About these data: all values are estimated by a machine-learned model of the named method and are neither calculated nor measured. Some random noise has been added.

The ML-HSE06 data give the binding energy (positive if they attract) (between neutral defects) for a phosphorus-on-sulfur substitution complexed with a zinc interstitial in 2H-tungsten disulfide (P63/mmc) as 2.1 eV.
ML-HSE06 predicts the association energy for neutral defects (positive means attraction) for the F<sub>i</sub>–Ru<sub>Si</sub> complex in zinc-blende SiGe (modeled as an ordered alloy) to be 0.88 eV.
Here the work of separation after relaxation for Tl(0001)/Ti2N(110) with 11.4 Ti atoms per square nanometre between film and substrate (remark: not checked against measurements) is given by ML-r²SCAN as 2.42 J/m2.
Going by ML-HSE06, the binding energy (positive if they attract) (between neutral defects) for N substituting for O neighboring Mn in an interstitial position in cubic Y2O3 (Ia-3) should be 3.67 eV.
The ML-r²SCAN result for the energy of segregation (dopant at the optimal interface site minus dopant in the semiconductor) of Be on the Si sublattice at the boundary between Si(111) and a film of Y (remark: an idealized interface) is -2.1 eV.
For a single Mn interstitial trapped by a complex of one vacancy and three S on adjoining lattice sites in diamond cubic elemental silicon (Fd-3m), the sequential binding energy (energy with which the preformed neutral cluster holds one further neutral interstitial) expected from ML-HSE06 is 0.9 eV.
The table lists the ML-HSE06 association energy (energy released on pairing) for neutral defects for a vacancy of B next to interstitial Co in BN (F-43m) as 11.28 eV.
